Surrogate-model predictions

* amorphous Fe77Co13P10: ML-DFT-r2SCAN (remark: a learned potential made the glass) density (d) 7.52 g cm⁻³